## rhombohedral LiRhS2 [R-3m], neutral vacant Li site (Va_Li), Li-rich
ML-r2SCAN results
E_f (unrelaxed): 2.45 eV

## hexagonal Gd10In3Sb3 [P-62m]
ML-r2SCAN results
lowest bare plasma energy over all polarisations: 1.29 eV

## orthorhombic BaPd2Al5 [Immm]
ML-r2SCAN results
imaginary dielectric function ε2 (interband only) at 0.5 eV: 40.4

## hexagonal RhB2 [P6/mmm]
ML-r2SCAN results
elastic constant C13: 177 GPa

## WPd3 [R-3m]
ML-r2SCAN results
bulk modulus: 223 GPa

## monoclinic KCr5S8 [C2/m]
ML-r2SCAN results
phonon contribution to the Helmholtz free energy (T = 50 K): 44.2 meV atom⁻¹

## orthorhombic Mn5Ge [Cmmm]
ML-r2SCAN results
elastic constant C44: 81.9 GPa

## orthorhombic Pt5Si3 [Pbam]
ML-r2SCAN results
T_lum (film thickness 10 nm): 23.0 %

## Y2Mg5Zn5 [Pmmm]
ML-r2SCAN results
elastic constant C12: 35 GPa

## AgRh2B [Pmma]
ML-r2SCAN results
reflectance at a wavelength of 450 nm: 51.1 %

## tetragonal HgSb2 [P4_32_12]
ML-r2SCAN results
energy separation between the two lowest conduction bands: 0.12 eV

## orthorhombic YBO2S [Cmc2_1]
ML-r2SCAN results
largest squared electromechanical coupling coefficient for thickness vibration: 0.11 %

## SrAg2HfSe4 [I222]
ML-r²SCAN+rVV10 shifted to the HSE06 gap results
birefringence value (Δn) at λ = 589 nm: 0.210

## triclinic C12H12Cu3N8 [P-1]
ML-r²SCAN+rVV10 shifted to the HSE06 gap results
direct absorption coefficient at 589 nm: 0.0 per μm

## triclinic C17H14Cl2O3 [P-1]
ML-r²SCAN with spin–orbit coupling results
spin splitting ΔEVB: 0.00 meV

## Fm-3m Na2O(110) on I4/mmm Bi2O2Se(101)
ML-r²SCAN+rVV10 results
shortest interatomic distance across the interface: 2.19 Å